Surrogate-model predictions

wurtzite GaN, Cl on N's site next to F on N's site by ML-HSE06 (remark: shallow levels aren't counted) => thermodynamic charge transition level (+4/+2) from the valence band 1.56 eV
monoclinic HfO2, nearest-neighbor pair of interstitial Co and C in place of one Hf atom by estimated HSE06 (remark: shallow levels aren't counted) => ε(+3/+2) − E_V 1.64 eV
4H-SiC (space group P63mc), Hf-on-C substitution as a nearest neighbour of the As_Si substitutional defect by ML-predicted HSE06 (remark: shallow levels aren't counted) => +2/+1 charge-state transition energy above the VBM 0.88 eV
α-Al2O3, complex of Li at a site normally held by Al and one B atom in place of a host Al atom at nearest-neighbour separation by surrogate HSE06 (remark: shallow levels aren't counted) => transition level above valence band (+1/0) 0.84 eV
α-quartz SiO2, V_Si-F_i complex by estimated HSE06 (remark: shallow levels aren't counted) => 0/-1 level, VBM-referenced 2.59 eV
cubic diamond (C), interstitial O atom paired with the Mg-on-C substitution at nearest-neighbour distance by surrogate HSE06 (remark: shallow levels aren't counted) => energy of the +1/0 transition above the valence band top 1.21 eV
rutile SnO2, nearest-neighbor pair of Mg substituting for Sn and a B atom occupying a Sn site by ML-predicted HSE06 (remark: shallow levels aren't counted) => +1/0 ionization level above the VBM 0.6 eV
silicon, Ag on Si's site next to Se on Si's site by surrogate HSE06 (remark: shallow levels aren't counted) => 0/-1 ionization level above the VBM 0.96 eV
monoclinic ZrO2, In on Zr's site next to interstitial Fe by ML-estimated HSE06 (remark: shallow levels aren't counted) => transition level above valence band (-1/-2) 5.11 eV
Si2N2O (space group Cmc21), Ta_Si substitution next to a Co interstitial by ML-estimated HSE06 (remark: shallow levels aren't counted) => ε(+2/+1) referenced to the valence band edge 3.08 eV
bixbyite In2O3, single Ge atom replacing In immediately neighbouring Br at a site normally held by O by estimated HSE06 (remark: shallow levels aren't counted) => ε(+4/+2) − E_V 0.1 eV
zinc-blende GaAs (space group F-43m), Be on the Ga sublattice immediately neighbouring a single Cl atom replacing As by estimated HSE06 (remark: shallow levels aren't counted) => +1/-1 level, VBM-referenced 1.21 eV
2H-WSe2 (space group P63/mmc), substitutional Sn on the W site directly beside As occupying one W site by ML-estimated HSE06 (remark: shallow levels aren't counted) => location of ε(-1/-2) above the valence band edge 0.9 eV
SiGe, ordered as zinc blende (the real alloy is random), Be on Ge's site next to Ga on Si's site by estimated HSE06 (remark: shallow levels aren't counted) => -1/-2 level, VBM-referenced 0.21 eV
tetragonal SrTiO3, Al_Ti substitutional defect as a nearest neighbour of substitutional Sb on the Ti site by estimated HSE06 (remark: shallow levels aren't counted) => +2/0 charge-state transition energy above the VBM 0.37 eV
beta-Ga2O3 (space group C2/m), Mo_Ga-S_O pair by ML-HSE06 (remark: shallow levels aren't counted) => E(+3/+2) − E_VBM 1.38 eV
c-BAs, Br on As's site next to La on B's site by surrogate HSE06 (remark: shallow levels aren't counted) => +2/+1 level relative to the VBM 0.79 eV
HfZrO4 (space group Pc), first-neighbour pair formed by a vacancy left by a missing Hf atom and Re at a site normally held by Zr, an ordered alloy by ML-predicted HSE06 (remark: shallow levels aren't counted) => (-6/-7) level measured from the valence band maximum 5.51 eV
hafnon, HfSiO4, Hf monovacancy with Al on the Si sublattice as its nearest neighbour by surrogate HSE06 (remark: shallow levels aren't counted) => transition level above valence band (0/-1) 1.38 eV
β-Si3N4 (space group P63/m), Al_Si-Sc_Si pair by ML-predicted HSE06 (remark: shallow levels aren't counted) => transition level above valence band (+1/0) 0.03 eV
crystalline InGaZnO4, with Ga and Zn ordered in rows, interstitial K next to interstitial O by surrogate HSE06 (remark: shallow levels aren't counted) => transition level above valence band (+1/-1) 2.22 eV
h-BN (space group P63/mmc), Ge_B-V_B pair by ML-predicted HSE06 (remark: shallow levels aren't counted) => energy of the -1/-2 transition above the valence band top 3.78 eV
rhombohedral LaAlO3 (space group R-3c), 1NN complex of a single Ni interstitial with one Ca atom in place of a host La atom by ML-estimated HSE06 (remark: shallow levels aren't counted) => transition level above valence band (0/-1) 3.76 eV
wurtzite BeO (space group P63mc), nearest-neighbour configuration of interstitial N and the Be monovacancy by ML-predicted HSE06 (remark: shallow levels aren't counted) => -1/-2 level relative to the VBM 5.42 eV
quartz-type GeO2, Mn_i-Na_i complex by estimated HSE06 (remark: shallow levels aren't counted) => ε(+2/+1) − E_V 3.33 eV
wurtzite AlN, nearest-neighbor pair of an aluminum vacancy and substitutional niobium on the aluminum sublattice by surrogate HSE06 (remark: shallow levels aren't counted) => ε(+2/+1) referenced to the valence band edge 0.59 eV
hexagonal La2O3, As on O's site next to Zr on La's site by estimated HSE06 (remark: shallow levels aren't counted) => 0/-2 level, VBM-referenced 4.87 eV